Machine-learning estimates, not calculations

tetragonal TaO2(100)/monoclinic YTaO4(001) junction / ML-estimated r²SCAN+rVV10 (remark: this method failed a lab check: work of separation) / interfacial work of separation 1.63 J m-2
hexagonal Nb5N6(10-10)/cubic Nb3Pt(100) junction / ML-estimated r²SCAN+rVV10 / interfacial work of separation 4.8 J m-2
P63/mmc MnAs(10-10) on P63/mmc Be(0001) / ML-estimated r²SCAN+rVV10 / interfacial work of separation 1.83 J m-2
hexagonal Zr(0001)/body-centered cubic Nb(110) junction / ML-estimated r²SCAN+rVV10 / interfacial work of separation 4.01 J m-2
hexagonal YCu5(11-21)/cubic CsBr(110) junction / ML-estimated r²SCAN+rVV10 (remark: this method failed a lab check: work of separation) / interfacial work of separation 0.53 J m-2
cubic CdS(110)/tetragonal LaCuOSe(102) junction / ML-estimated r²SCAN+rVV10 / interfacial work of separation 0.75 J m-2
B1 ErAs(100)/cubic GaAs(100) junction / ML-estimated r²SCAN+rVV10 (remark: this method failed a lab check: work of separation) / interfacial work of separation 1.16 J m-2
face-centered cubic Au(110)/rhombohedral B6P(10-11) junction / ML-estimated r²SCAN+rVV10 (remark: this method failed a lab check: work of separation) / interfacial work of separation 3.75 J m-2
orthorhombic MgGeN2(010)/rhombohedral NaHF2(01-12) junction / ML-estimated r²SCAN+rVV10 / interfacial work of separation 0.9 J m-2
C49 ZrSi2(001)/orthorhombic Ag2BaSnSe4(001) junction / ML-estimated r²SCAN+rVV10 (remark: this method failed a lab check: work of separation) / interfacial work of separation 1.11 J m-2
tetragonal Hf3Ge2(111)/hexagonal BaAgSb(10-12) junction / ML-estimated r²SCAN+rVV10 (remark: this method failed a lab check: work of separation) / interfacial work of separation 1.86 J m-2
trigonal Ti2O(01-11)/cubic Fe(100) junction / ML-estimated r²SCAN+rVV10 / interfacial work of separation 4.28 J m-2
Mg(0001) on WO2(100) (tugarinovite structure) / ML-estimated r²SCAN+rVV10 (remark: this method has passed no lab check, and failed one on pairs that react) / interfacial work of separation 1.53 J m-2
I-42d SiO2(101) on P42/mnm MgTa2O6(100) / ML-estimated r²SCAN+rVV10 / interfacial work of separation 2.82 J m-2
CsCl-type PrMg(110)/cubic Rb2PtCl6(110) junction / ML-estimated r²SCAN+rVV10 (remark: this method failed a lab check: work of separation) / interfacial work of separation 1.92 J m-2
polar orthorhombic ZrO2(100)/orthorhombic BaBr2(100) junction / ML-estimated r²SCAN+rVV10 / interfacial work of separation 0.55 J m-2
ZnGa2O4(001) covered by Zr(0001) / ML-estimated r²SCAN+rVV10 (remark: this method failed a lab check: a work of adhesion's change between two substrates) / interfacial work of separation 2.89 J m-2
hexagonal Ru(10-10)/orthorhombic RuGa2(111) junction / ML-estimated r²SCAN+rVV10 (remark: this method failed a lab check: work of separation) / interfacial work of separation 3.88 J m-2
rhombohedral RbTmS2(10-11)/trigonal CaI2(0001) junction / ML-estimated r²SCAN+rVV10 / interfacial work of separation 0.18 J m-2
I41/a SrMoO4(001) on P4/nmm AgLaOS(001) / ML-estimated r²SCAN+rVV10 / interfacial work of separation 0.57 J m-2
Pm-3m VIr3(100) on Pnma HfSi(110) / ML-estimated r²SCAN+rVV10 / interfacial work of separation 4.83 J m-2
Fm-3m ThP(100) on P63/mmc Sc2O2S(0001) / ML-estimated r²SCAN+rVV10 (remark: this method failed a lab check: work of separation) / interfacial work of separation 0.85 J m-2
hexagonal Ru(10-10)/cubic ThN(100) junction / ML-estimated r²SCAN+rVV10 / interfacial work of separation 3.31 J m-2
orthorhombic CaSO4(100)/orthorhombic LaOS(110) junction / ML-estimated r²SCAN+rVV10 / interfacial work of separation 0.75 J m-2